This document contains no calculations or measurements, only machine-learned estimates of what each named method would give. Some random noise has been added.

Next is the Pd_i defect at the Ge(111) face beneath a layer of Pd2Si (Fe2P type) (remark: an idealized interface), where ML-estimated r2SCAN puts the interfacial segregation energy (energy at the preferred interface site, taking the semiconductor interior as zero) at -1.63 eV.
For reference, the ML-estimated HSE06 binding energy (energy cost of separating the pair) for neutral pair from neutral constituents for the hydrogen–tungsten complex (H_Si–W_i) in zinc-blende SiGe (ordered arrangement of the alloy atoms) is 1.7 eV.
Method: ML-estimated r2SCAN; property: relaxed adhesion energy (work per area to split the interface, minimized over which surface keeps the impurity); structure: the Rh(111)/Ni2B(101) (CuAl2 structure) junction incorporating sulfur at 0.55 monolayer coverage (remark: not checked against measurements); value: 1.7 J/m2.
Based on ML-estimated r2SCAN, the segregation energy (energy change on moving the dopant from inside the semiconductor to its most stable interface site) for Sc3Si5 on Ge(001) with silicon substituting for Ge at the interface (remark: an idealized interface) is estimated at about 0.06 eV.
For an extra tantalum atom between lattice sites at the boundary between Si(001) and a film of Zr5Ge3 (remark: an idealized interface), the segregation energy per dopant atom at the ML-estimated r2SCAN level of theory is about -2.9 eV.
For a system consisting of an O–Cr defect pair (O_Ge–Cr_i) in zinc-blende Si0.5Ge0.5 (ordered alloy), the ML-estimated HSE06 pair binding energy for neutral pair from neutral constituents (positive means attraction) is 2.09 eV.
We consider a single carbon interstitial at the interface that Ge(110) forms with IrGe (remark: an idealized interface), for which the ML-estimated r2SCAN interface segregation energy is -1.97 eV.
ML-estimated r2SCAN+rVV10 puts the work of separation (relaxed, with the impurity staying on whichever surface gives the lower energy) for Ag(001) in contact with W2C(111) (ζ-Fe2N structure) across an interface containing phosphorus at 2/3 monolayer coverage (remark: this method has passed no lab check, and failed one on pairs that react) at 1.50 J/m2.
Method: ML-estimated HSE06; property: binding energy of the complex (neutral defects, positive if bound); structure: Na_i-Ag_i in diamond-cubic Ge; value: 0.9 eV.
For germanium substituting for Si at the buried interface of Rh3Se8-covered Si(001) (remark: an idealized interface), the segregation energy expected from ML-estimated r2SCAN is about 0.0 eV.
Property: segregation energy (energy change on moving the dopant from inside the semiconductor to its most stable interface site); system: the sulfur-on-Si substitution at the boundary between Si(110) and a film of Y (remark: an idealized interface); ML-estimated r2SCAN value: about -2.30 eV.
